Machine-learning estimates, not calculations

formula & functional & remark & separation work [J/m²] \\
\hline
cubic LaZn (110)/CsCl-type TbMg (110) interface & surrogate r²SCAN+rVV10 & - & 2.03 \\
L12 ScRh3 (110)/cubic CdSe (110) interface & surrogate r²SCAN+rVV10 & this method failed a lab check: work of separation & 1.97 \\